Estimates from a network trained on simulations for real and hypothetical materials.

Sr<sub>2</sub>As<sub>2</sub>SeO<sub>8</sub> (space group R3, No. 146); ML-r²SCAN; high-frequency dielectric constant 3.13
monolayer MoS2 on NbSe2; ML-r2SCAN+rVV10 with HSE06 band edges (remark: this method failed a lab check); n-SBH 1.42 eV
I41md TaAs(103) on P42/mnm GeO2(100); ML-r2SCAN+rVV10 with HSE06 band edges (remark: this method failed a lab check); n-SBH 0.07 eV
HC(NH2)2SnCl3 (space group Amm2); ML-r²SCAN; m<sub>h</sub> 0.46 m0
V<sub>2</sub>B<sub>3</sub>(010) [Cmcm] contact on magnesium cyanamide (01-12) [R-3m]; ML-r2SCAN+rVV10 with HSE06 band edges (remark: this method failed a lab check); n-SBH 1.60 eV
ordered Mg<sub>0.5</sub>Cd<sub>0.5</sub>Ag (space group Fm-3m, No. 225), interchange of one Mg atom and one Cd atom, charge: 0; ML-r²SCAN; energy cost of swapping two nearby atoms 0.16 eV
NaLi2PSe4 (space group I-42m); ML-r²SCAN; electron effective mass 0.53 m0
Sn<sub>2</sub>LaSi<sub>2</sub>I<sub>3</sub>(010) surface (space group Cmcm, No. 63); ML-r²SCAN; VBM depth below vacuum 4.76 eV
amorphous Hf70Mg15Sr15 oxide; ML-r2SCAN with HSE06's shift (remark: a learned potential made the glass; this method failed a lab check); predicted optical band gap (Tauc) 5.55 eV
Bi<sub>2</sub>SrRaRbFr(010) surface (space group Pmc2<sub>1</sub>, No. 26); ML-r²SCAN; surface energy 0.28 J m⁻²
amorphous Co51Ti49 oxide; ML-r²SCAN (remark: a learned potential made the glass); static dielectric constant ε<sub>0</sub> 22.1
Li2CuScN2 (space group P21), interstitial Na; an ML model of the study of a defect (r2SCAN, against HSE06's band edges) (remark: further charges may be stable); E<sub>f</sub>(defect) at E<sub>F</sub> = (E<sub>V</sub> + E<sub>C</sub>)/2 for the most favorable chemical potentials 2.69 eV